Surrogate-model predictions

When YMg (100) on top of TiRu (100) is calculated with surrogate r2SCAN+rVV10, the work of separation is 3.68 J/m². We ran surrogate r2SCAN+rVV10 on Ti₃AlN (100) on top of YP (100) and found that its work of separation is 2.72 J/m².